Surrogate-model predictions

formula	space group	system	theory	result
4H-SiC	-	N-Sc pair (NC–ScC)	estimated hybrid DFT (HSE06)	binding energy Eb for N_C^• + Sc_C^• ⇌ (N_C–Sc_C)^•• (positive means attraction) 0.22 eV
monoclinic HfO2	P21/c	Te on O's site next to W on Hf's site	estimated hybrid DFT (HSE06)	binding energy Eb for Te_O′ + W_Hf′ ⇌ (Te_O–W_Hf)′′ (positive means attraction) 1.57 eV